# Values estimated by a neural network (not first-principles results)

Q: What does ML-r2SCAN+rVV10 give for lanthanum protactinium carbide (LaPa3C4) (space group P4/mmm)?
A: The ΔEf is -0.42 eV/atom.

Task: estimate the ML-DFT-r2SCAN result for the (0 0 1) surface of P2Se5 (space group P-1).
Answer: VBM depth below vacuum 5.97 eV

Task: estimate the ML-r2SCAN+rVV10 result for rubidium cadmium chloride (Rb4Cd3Cl10) (space group I4/mmm).
Answer: conduction-band effective mass 0.44 m0

Task: estimate the ML-r2SCAN with HSE06 band edges result for HfZn2 on H-terminated diamond(110) (remark: this method failed a lab check).
Answer: Schottky barrier height for electrons 4.91 eV

Task: estimate the ML-r2SCAN with hybrid band edges result for WSe2 monolayer with an a-SrTiO3 overlayer (remark: a learned potential made the glass; this method failed a lab check).
Answer: conduction band offset (insulator relative to the semiconductor) 2.40 eV

Q: What does ML-DFT-HSE06 give for interstitial Cu (Cu(i)) in W3Te2Se4 (space group P-6m2) (remark: further charges may be stable)?
A: The trap level Et − Ev (+1/0) is 1.09 eV.

Q: What does ML-DFT-r2SCAN give for a-BiTe (atomic ratio Bi:Te = 32:68) (remark: a learned potential made the glass)?
A: The low-frequency dielectric constant is 36.8.

Task: estimate the ML-r2SCAN+rVV10 result for amorphous Ti76Zr16Mg8 oxide (remark: a learned potential made the glass).
Answer: energy of formation -3.35 eV/atom

Task: estimate the ML-DFT-HSE06 result for sodium actinium molybdenum oxide (NaAcMo2O8) (space group I-4).
Answer: predicted VBM–CBM gap 5.09 eV

Task: estimate the ML-DFT-r2SCAN result for the (110) surface of YRh3 (space group C2/m).
Answer: work function 3.67 eV

Q: What does ML-DFT-r2SCAN give for hafnium nickel silicide (HfNiSi) (space group C2/m)?
A: The ΔEf is -0.85 eV/atom.

Q: What does ML-DFT-r2SCAN give for the (2 1 1) surface of Sc-Pd-Au compound Sc2PdAu (space group Fm-3m)?
A: The work function is 3.41 eV.